Approximate values: calculated results with some random noise added.

The approximate HSE06 data give the E_seg (relative to bulk In0.25Ga0.75As) for P in place of As at the interface of In0.25Ga0.75As on GaAs(001) (1.56×10¹⁴ per cm²) as 0.0 eV.
Result for the GaAs0.125Sb0.875/In0.875Al0.125As heterojunction, strained to GaAs0.125Sb0.875 (001), approximate HSE06 with spin–orbit coupling level, CBO (In0.875Al0.125As relative to GaAs0.125Sb0.875): -0.57 eV.
Result for O solute in Au at 550 K, approximate r²SCAN level, grain boundary segregation free energy: -0.54 eV.
The approximate r²SCAN value of the metastable E(2+/+) - E_VBM for Zn(Ga)–C(O) in β-Ga2O3 (C2/m, no. 12) is 1.84 eV.
The approximate r2SCAN (Ansatz, on a learned potential's structure, mesh ang: 32) value of the GB segregation energy E_seg per defect for a (11-21) grain boundary in Ru with C in hole 2 is -0.34 eV.
Evaluating the relative energy (Ge-site substitution in the 6th Si0.75Ge0.25 atomic layer vs. main interfacial site) for B in place of Ge or Si at the interface of Si on Si0.75Ge0.25(001) (1.66×10¹⁴ per cm²) (remark: the alloy is an ordered stand-in) with approximate r²SCAN gives 0.01 eV.
In the approximate r²SCAN description of Ni solute in Au at 550 K, the grain boundary segregation free energy is -0.2 eV.
